According to ML-DFT (r2SCAN), orthorhombic CaRh$_5$P$_2$ [Immm] has a shear modulus of 70 GPa. At the ML-DFT (r2SCAN) level, monoclinic Al$_2$SnZn$_6$ [C2/m] shows a shear modulus of 21.6 GPa. At the ML-DFT (r2SCAN) level, orthorhombic Zr$_2$FePdGa$_2$ [Ccce] shows a shear modulus of 61 GPa. According to ML-r2SCAN+U, rhombohedral Sc$_2$HfGeO$_6$ [R3] has a shear modulus of 53 GPa. At the ML-DFT (r2SCAN) level, LaZnRhSn2 [P4/nmm] shows a shear modulus of 33.6 GPa. At the ML-DFT (r2SCAN) level, Ba5Y3Nb27S23 [Aem2] shows a shear modulus of 50 GPa. According to ML-DFT (r2SCAN), monoclinic Sr$_3$CaSi$_2$O$_8$ [C2/c] has a shear modulus of 53 GPa. At the ML-DFT (r2SCAN) level, orthorhombic Ba$_2$SiO$_4$ [Pna2$_1$] shows a shear modulus of 35.0 GPa. At the ML-DFT (r2SCAN) level, W3Os2C [P4132] shows a shear modulus of 132 GPa. According to ML-DFT (r2SCAN), orthorhombic Sr$_2$Cu$_2$ZnAl [Ibam] has a shear modulus of 15.1 GPa. At the ML-r2SCAN+U level, tetragonal SrAl$_2$O$_4$ [I4$_1$/amd] shows a shear modulus of 52 GPa. According to ML-DFT (r2SCAN), trigonal LaAlWO$_6$ [P-31c] has a shear modulus of 60 GPa. At the ML-r2SCAN+U level, PbLa2O4 [R-3m] shows a shear modulus of 36.7 GPa. At the ML-DFT (r2SCAN) level, BaSr3Mg20Ge8 [P-42m] shows a shear modulus of 35.7 GPa. At the ML-DFT (r2SCAN) level, rhombohedral RaMn$_2$TcGe$_2$O$_9$ [R-3m] shows a shear modulus of 58 GPa. At the ML-DFT (r2SCAN) level, monoclinic Ti$_5$Rh$_6$Ga [P2/m] shows a shear modulus of 74 GPa. At the ML-DFT (r2SCAN) level, tetragonal MgTi$_4$Ir$_5$ [P4/mmm] shows a shear modulus of 88 GPa. According to ML-DFT (r2SCAN), tetragonal Ti$_3$PdIn$_2$ [P4/mmm] has a shear modulus of 60 GPa. At the ML-DFT (r2SCAN) level, monoclinic TiMoAl$_2$ [P2$_1$/m] shows a shear modulus of 75 GPa. According to ML-r2SCAN+U, monoclinic Na$_3$Ac$_2$LuC$_6$O$_{18}$ [C2/c] has a shear modulus of 31.2 GPa. According to ML-DFT (r2SCAN), trigonal Sc$_2$ZrO$_5$ [P31m] has a shear modulus of 66 GPa. At the ML-r2SCAN+U level, trigonal TmLuSc$_2$O$_6$ [P3] shows a shear modulus of 85 GPa. At the ML-DFT (r2SCAN) level, trigonal Ba$_2$Cu$_2$AlF$_{11}$ [P3$_2$] shows a shear modulus of 24.7 GPa. According to ML-DFT (r2SCAN), hexagonal Zn$_2$In [P6$_3$/mmc] has a shear modulus of 16.6 GPa.